ML-r²SCAN+rVV10 predicts that the (1 1 4) face of AsScTe (P4/nmm) has a work function of 4.99 eV. ML-r²SCAN with HSE06's shift predicts that a-Ag–Ge–S (64 at.% Ag, 9 at.% Ge and 27 at.% S) (remark: a learned potential made the glass; this method failed a lab check) has a predicted Tauc gap of 1.24 eV. ML-r²SCAN predicts that the chromium zirconium nitride Cr$_{4}$ZrN$_{5}$ (I4/m) has an energy of formation of -1.02 eV/atom. ML-r²SCAN gives a-Sb–Se–S (40 at.% Sb, 13 at.% Se and 47 at.% S) (remark: a learned potential made the glass) a static dielectric constant of 23.2. ML-r²SCAN with HSE06's shift gives a-Sn–Ge–S (47 at.% Sn, 14 at.% Ge and 39 at.% S) (remark: a learned potential made the glass; this method failed a lab check) a predicted Tauc gap of 0.41 eV. ML-r²SCAN predicts that a dilute Ni solute in Au (Fm-3m) has a heat of solution from its element of 0.54 eV. ML-HSE predicts that amorphous As23S77 (remark: a learned potential made the glass) has a predicted gap without tail states of 2.87 eV. ML-HSE06 with spin–orbit coupling predicts that the GaAsSb (68.75% Sb)/GaAs interface (substrate: InP(001)) (remark: this method failed a lab check) has an electron barrier from the first layer into the second of -0.35 eV.